Estimated by a model fitted to DFT

compound	theory	remark	work of separation [J/m²]
hexagonal WC(11-20) covered by hcp Os(0001)	surrogate r2SCAN+rVV10	-	5.1
α-BaCu2S2(001) covered by hexagonal Hf5Al3N(10-11)	surrogate r2SCAN+rVV10	this method failed a lab check: work of separation	3.2